Mg<sub>3</sub>Pd<sub>5</sub> (P4/mmm, tetragonal), (110)-oriented surface / ML-DFT-r2SCAN / adsorption energy of S by r2SCAN: -1.8 eV